Predictions of a model fitted to DFT for real and hypothetical materials

[ML-r²SCAN with HSE06 band edges] ZrNi3 on a CdS (0001) substrate (remark: this method failed a lab check): electron barrier = -0.2 eV
[ML-r²SCAN, quasi-harmonic to first order] Ti3Al3Fe4Ni7Rh (F-43m): mean linear thermal expansion at 300 K by r2SCAN = 10 10⁻⁶/K
[ML-r²SCAN+rVV10 with HSE06 band edges] AgGaS2 (101) with a Ru (0001) overlayer (remark: this method failed a lab check): electron barrier = 0.8 eV
[an ML model of a dielectric-dependent hybrid+SOC] junction between β-AlInxGa1−xO3 (x = 0.25) and β-AlxIn1−xGaO3 (x = 0.5), coherently strained to (010)-oriented β-Ga2O3 (remark: this method failed a lab check): electron barrier from the first layer into the second = -0.7 eV
[ML-DFT-r2SCAN] MgCa3Se4 (P4/mmm) (remark: without LO-TO splitting): highest zone-center phonon = 248 cm-1
[ML-r²SCAN+rVV10] Pr5Zr12Nb3SbTe16 (P-62m), (0001) surface: surface energy = 1.2 J/m2
[ML-DFT-HSE06] HfGe2O6 (C2/c), Al at the Hf position (Al_Hf) (remark: further charges may be stable): transition level above valence band (+1/0) = 1.2 eV
[ML-HSE06+SOC] GaAs/Al0.75Ga0.25As on In0.375Al0.625As(001) (remark: this method failed a lab check): hole barrier from the first layer into the second = 0.4 eV
[ML-DFT-r2SCAN] MgCu4O3 (P2/c): hole mass = 2.0 m_e
[ML-DFT-r2SCAN] amorphous Zr77Ta23 oxide (remark: a learned potential made the glass): static dielectric constant = 23
[ML-DFT-HSE06] In6AlP (Pm-3m): estimated band gap = 0.0 eV
[ML-r²SCAN+rVV10] YCs2SbTe4 (P2/m): electron effective mass = 0.3 m_e